Learned estimates of DFT results for known or invented materials (not simulated directly):

* Sr2SbBr (P-4, #81): ML-r2SCAN+rVV10 Debye temperature of the mean phonon frequency 186 K
* HfCuGe (P-62m, #189): ML-r2SCAN meta-GGA density 11.1 g/cm³